Approximate values: calculated results with some random noise added.

Result for S in place of Ge or Si at the interface of Si0.5Ge0.5 on Ge(001) (1.55×10¹⁴ per cm²) (remark: the alloy is an ordered stand-in), approximate DFT (r2SCAN) level, energy difference ΔE (Si site in the 2nd Si0.5Ge0.5 atomic plane minus main interfacial site): about 0.16 eV.
For P_Si-V_O in α-quartz SiO2, we find the approximate hybrid DFT (HSE06) (1+/0) level's depth below the conduction band minimum to be 2.13 eV.
Property: lowest energy found at a separation of 3.61 Å relative to the nearest-neighbor pair (charge state 0); system: C on B's site next to Mg on B's site in BN (F-43m); approximate DFT (r2SCAN) value: about 0.3 eV.
Density functional theory with approximate r²SCAN+rVV10 puts the energy per unit area to separate the interface into unrelaxed slabs for GaS monolayer in contact with ZrN (100) (remark: the sheet didn't stay whole) at 1.95 J m⁻².
Entry for a CdTe/Cd0.8125Mg0.1875Se0.125Te0.875 heterostructure on CdTe(001): approximate HSE06 + SOC band offset VBM(CdTe) − VBM(Cd0.8125Mg0.1875Se0.125Te0.875) = about 0.19 eV.
For the binding energy of the complex (positive means attraction) for neutral pair from neutral constituents for interstitial H next to interstitial N in 4H-SiC (P63mc) (remark: N_i can rearrange into a lower defect), the approximate hybrid DFT (HSE06) value is 3.08 eV.
With approximate hybrid DFT (HSE06), the segregation energy from bulk Ge for the GaAs/Ge(001) interface containing H interstitials (1.55×10¹⁴ atoms/cm²) (remark: another sort of site lies lower) is -0.1 eV.
The grain boundary segregation energy per defect for a Σ13(320) molybdenum grain boundary containing one vacancy at the spacious site and another at the compressed site, according to approximate DFT (r2SCAN), is -2.64 eV.
According to approximate DFT (r2SCAN), the lowest energy found at a separation of 3.61 Å relative to the nearest-neighbor pair (charge state +3) for Ta_Sn-V_O in cassiterite (SnO2) equals -0.1 eV.
Approximate DFT (r2SCAN) strongest segregation energy for Mn in Ta at 400 K: about -1.16 eV.
When Na on Sr's site next to Na on Sr's site in tetragonal SrTiO3 (I4/mcm) (remark: sensitive to the host's soft mode; the perfect host can distort, which the reference lacks; the host may rearrange around Na_Sr–Na_Sr(0)) is treated with approximate hybrid DFT (HSE06), the metastable (0/1−) level relative to the valence band maximum is about 1.33 eV.
What does approximate r²SCAN+rVV10 give for the interfacial work of separation of tetragonal BaSe3 (100) covered by cubic LaPd3 (100) (remark: this method failed a lab check: work of separation)? about 2.38 J m⁻².
With the approximate HSE06 + SOC functional, the band offset CBM(InAs0.6875P0.3125) − CBM(InAs0.25P0.75) for InAs0.25P0.75/InAs0.6875P0.3125 on InP(001) works out to -0.4 eV.
The short answer is that the approximate DFT (r2SCAN) lowest energy found at a separation of 4.28 Å relative to the nearest-neighbor pair (charge state +2) for N_O-W_In in bixbyite In2O3 (Ia-3, no. 206) is about 1.02 eV.
For a system consisting of Al_Si-B_Si in hafnon (HfSiO4) (remark: Al_Si–B_Si can rearrange into a lower defect), the approximate hybrid DFT (HSE06) binding energy of the complex (positive means attraction) for (Al_Si-B_Si)′′ from Al_Si′ + B_Si′ is -0.29 eV.
Method: approximate DFT (r2SCAN); property: energy of segregation to the interface from within In0.25Ga0.75N; structure: the hydrogen interstitial at the interface between In0.25Ga0.75N and the GaN(0001) substrate (2.85×10¹⁴ atoms/cm²); value: about -0.09 eV.
Evaluating the band offset VBM(GaN) − VBM(Ti0.6Sn0.4O2) for a-Ti0.6Sn0.4O2 on top of GaN (remark: a learned potential made the glass) with approximate r²SCAN with hybrid band edges gives 1.25 eV.
